# Surrogate-model predictions for materials that may not exist

When Au₁₀Cu₅Hf₄Nb₂ in P4/mmm, No. 123 is calculated with ML-r2SCAN meta-GGA, the shear modulus is 46 GPa.